At the ML model of a dielectric-dependent hybrid with spin–orbit coupling level, β-Al₁.₂₅In₀.₅Ga₀.₂₅O₃/β-In₀.₂₅Ga₁.₇₅O₃ on a (010) β-Ga₂O₃ substrate (remark: this method failed a lab check) shows a conduction band offset Ec(β-In₀.₂₅Ga₁.₇₅O₃) − Ec(β-Al₁.₂₅In₀.₅Ga₀.₂₅O₃) of -0.6 eV.

At the ML model of a dielectric-dependent hybrid with spin–orbit coupling level, β-AlIn₀.₂₅Ga₀.₇₅O₃/β-AlIn₀.₅Ga₀.₅O₃ on a (010) β-Al₀.₂₅Ga₁.₇₅O₃ substrate (remark: this method failed a lab check) shows a conduction band offset Ec(β-AlIn₀.₅Ga₀.₅O₃) − Ec(β-AlIn₀.₂₅Ga₀.₇₅O₃) of -0.6 eV.

At the ML model of a dielectric-dependent hybrid with spin–orbit coupling level, Sr₀.₅Ca₀.₅Zr₀.₇₅Hf₀.₂₅O₃/SrSnO₃ on a (001) YScO₃ substrate (remark: this method failed a lab check) shows a conduction band offset Ec(SrSnO₃) − Ec(Sr₀.₅Ca₀.₅Zr₀.₇₅Hf₀.₂₅O₃) of -1.8 eV.

According to an ML model of a dielectric-dependent hybrid with spin–orbit coupling, AgTa₀.₅Nb₀.₅O₃/NaSbO₃ on a (001) PbGeO₃ substrate (remark: this method failed a lab check) has a conduction band offset Ec(NaSbO₃) − Ec(AgTa₀.₅Nb₀.₅O₃) of -0.6 eV.

At the ML model of a dielectric-dependent hybrid with spin–orbit coupling level, K0.5Na0.5NbO3/SrZr0.25Sn0.75O3 on SrTiO3(001) (remark: this method failed a lab check) shows a conduction band offset Ec(SrZr₀.₂₅Sn₀.₇₅O₃) − Ec(K₀.₅Na₀.₅NbO₃) of 2.1 eV.

At the ML model of a dielectric-dependent hybrid with spin–orbit coupling level, β-Al₀.₂₅In₀.₅Ga₁.₂₅O₃/β-Ga₂O₃ on a (010) β-Al₀.₅Ga₁.₅O₃ substrate (remark: this method failed a lab check) shows a conduction band offset Ec(β-Ga₂O₃) − Ec(β-Al₀.₂₅In₀.₅Ga₁.₂₅O₃) of 0.4 eV.

At the ML model of a dielectric-dependent hybrid with spin–orbit coupling level, β-Al₀.₇₅In₀.₅Ga₀.₇₅O₃/β-Al₀.₇₅Ga₁.₂₅O₃ on a (010) β-In₀.₂₅Ga₁.₇₅O₃ substrate (remark: this method failed a lab check) shows a conduction band offset Ec(β-Al₀.₇₅Ga₁.₂₅O₃) − Ec(β-Al₀.₇₅In₀.₅Ga₀.₇₅O₃) of 0.7 eV.

According to an ML model of a dielectric-dependent hybrid with spin–orbit coupling, NaTa0.5Sb0.5O3/KTaO3 on PbTiO3(001) (remark: this method failed a lab check) has a conduction band offset Ec(KTaO₃) − Ec(NaTa₀.₅Sb₀.₅O₃) of -1.1 eV.

According to an ML model of a dielectric-dependent hybrid with spin–orbit coupling, K0.5Ag0.5TaO3/K0.5Na0.5NbO3 on KNbO3(001) (remark: this method failed a lab check) has a conduction band offset Ec(K₀.₅Na₀.₅NbO₃) − Ec(K₀.₅Ag₀.₅TaO₃) of -0.7 eV.

According to an ML model of a dielectric-dependent hybrid with spin–orbit coupling, PbGeO₃/BiGaO₃ on a (001) NaSbO₃ substrate (remark: this method failed a lab check) has a conduction band offset Ec(BiGaO₃) − Ec(PbGeO₃) of 2.5 eV.

At the ML model of a dielectric-dependent hybrid with spin–orbit coupling level, BaSnO₃/BaZr₀.₇₅Sn₀.₂₅O₃ on a (001) KTa₀.₇₅Nb₀.₂₅O₃ substrate (remark: this method failed a lab check) shows a conduction band offset Ec(BaZr₀.₇₅Sn₀.₂₅O₃) − Ec(BaSnO₃) of 2.5 eV.

According to an ML model of a dielectric-dependent hybrid with spin–orbit coupling, β-Al₀.₂₅In₀.₅Ga₁.₂₅O₃/β-Ga₂O₃ on a (2̄01) β-Al₀.₅Ga₁.₅O₃ substrate (remark: this method failed a lab check) has a conduction band offset Ec(β-Ga₂O₃) − Ec(β-Al₀.₂₅In₀.₅Ga₁.₂₅O₃) of 0.1 eV.

At the ML model of a dielectric-dependent hybrid with spin–orbit coupling level, La₀.₅Y₀.₅ScO₃/SrZr₀.₅Hf₀.₅O₃ on a (001) KTa₀.₇₅Nb₀.₂₅O₃ substrate (remark: this method failed a lab check) shows a conduction band offset Ec(SrZr₀.₅Hf₀.₅O₃) − Ec(La₀.₅Y₀.₅ScO₃) of -0.7 eV.

At the ML model of a dielectric-dependent hybrid with spin–orbit coupling level, β-Al₀.₂₅In₀.₅Ga₁.₂₅O₃/β-Al₁.₂₅In₀.₅Ga₀.₂₅O₃ on a (2̄01) β-Ga₂O₃ substrate (remark: this method failed a lab check) shows a conduction band offset Ec(β-Al₁.₂₅In₀.₅Ga₀.₂₅O₃) − Ec(β-Al₀.₂₅In₀.₅Ga₁.₂₅O₃) of 0.7 eV.

At the ML model of a dielectric-dependent hybrid with spin–orbit coupling level, AgNbO₃/PbTiO₃ on a (001) KTaO₃ substrate (remark: this method failed a lab check) shows a conduction band offset Ec(PbTiO₃) − Ec(AgNbO₃) of 0.5 eV.

At the ML model of a dielectric-dependent hybrid with spin–orbit coupling level, NaNbO3/KTa0.25Nb0.75O3 on K0.5Na0.5NbO3(001) (remark: this method failed a lab check) shows a conduction band offset Ec(KTa₀.₂₅Nb₀.₇₅O₃) − Ec(NaNbO₃) of -0.2 eV.